A fitted model's guesses for materials that may not exist.

MgCoSiO4 olivine, 300 K by ML-r²SCAN+U → isotopically pure lattice thermal conductivity 7.7 W/(m K)
ML GaS in contact with Cu3Au(111) by ML-r²SCAN+rVV10 with HSE06 band edges (remark: this method failed a lab check) → electron barrier 0.63 eV